{"compound": "Co8Pt3", "space_group": "I4/mmm", "method": "ML-DFT-r2SCAN", "shear modulus G [GPa]": 91}
{"compound": "AgCuZnSnTe4", "space_group": "I-4", "system": "Fe on Sn's site, in the growth that favours it most", "method": "ML-r2SCAN+rVV10 with HSE06 band edges", "remark": "further charges may be stable", "defect formation energy at mid-gap [eV]": 0.65}
{"compound": "non-crystalline germanium-antimony-tellurium (32 at.% Ge, 14 at.% Sb and 54 at.% Te)", "method": "ML-r2SCAN+rVV10", "remark": "a learned potential made the glass", "Young's modulus of elasticity [GPa]": 25.1}
{"compound": "W2S3O", "space_group": "P2_12_12", "method": "ML-DFT-r2SCAN", "predicted bandgap [eV]": 1.18}
{"compound": "Rb2Ni2Si2O7", "space_group": "P63/mcm", "method": "ML-r2SCAN+U", "shear modulus G [GPa]": 59}
{"compound": "Zn2CdSe2S", "space_group": "P-1", "system": "temperature: 300", "method": "ML-r2SCAN+rVV10", "average lattice thermal conductivity κ_L at 300 K without isotope scattering (Boltzmann transport equation, r2SCAN) [W/mK]": 6.3}
{"compound": "Y6Zn7Cu18Ir3Pt3", "space_group": "R-3m", "method": "ML-DFT-HSE06", "predicted bandgap [eV]": 0.00}
{"compound": "Ca2MgGe3Te6", "space_group": "C2/m", "method": "ML-r2SCAN+rVV10", "formation energy from the elements [eV atom⁻¹]": -0.77}